# Values estimated by a neural network for real and hypothetical materials (not first-principles results)

ML-r2SCAN run on Rb₂GeBi₃PPb₂ (#14) finished: estimated volume deformation potential of the minimum direct band gap = 0.4 eV
ML-r2SCAN run on Cd2Ti7O16 (R-3) finished: estimated volume deformation potential of the minimum direct band gap = -2.6 eV
ML-r2SCAN run on InSrF₅ (#15) finished: estimated volume deformation potential of the minimum direct band gap = -5.0 eV
ML-r2SCAN run on In₂SrO₄ (#43) finished: estimated volume deformation potential of the minimum direct band gap = -2.8 eV
ML-r2SCAN run on In7PtGeO8 (F-43m) finished: estimated volume deformation potential of the minimum direct band gap = -3.3 eV
ML-r2SCAN+U run on LiCoSO₅H (#14) finished: estimated volume deformation potential of the minimum direct band gap = 0.7 eV
ML-r2SCAN+rVV10 run on GeOsSe (#31) finished: estimated volume deformation potential of the minimum direct band gap = -0.9 eV
ML-r2SCAN run on Ca4Gd3Si3RuO9 (Pm) finished: estimated volume deformation potential of the minimum direct band gap = -0.3 eV
ML-r2SCAN+U run on GaCrMn2O6 (R3) finished: estimated volume deformation potential of the minimum direct band gap = -0.5 eV
ML-r2SCAN run on LaGaIrO6 (P-31c) finished: estimated volume deformation potential of the minimum direct band gap = 0.8 eV
ML-r2SCAN+U run on Pt₄La₅O₁₅ (#14) finished: estimated volume deformation potential of the minimum direct band gap = -0.6 eV
ML-r2SCAN run on SnBeMgO₄ (#74) finished: estimated volume deformation potential of the minimum direct band gap = -6.2 eV
ML-r2SCAN+U run on BiS2O6 (P-1) finished: estimated volume deformation potential of the minimum direct band gap = -1.1 eV
ML-r2SCAN+U run on PbSeO₃ (#14) finished: estimated volume deformation potential of the minimum direct band gap = 0.2 eV
ML-r2SCAN+rVV10 run on Ga₈Tl₇SbTeSe₁₄ (#11) finished: estimated volume deformation potential of the minimum direct band gap = 1.7 eV
ML-r2SCAN+rVV10 run on ThAgLiTe₃ (#63) finished: estimated volume deformation potential of the minimum direct band gap = 1.4 eV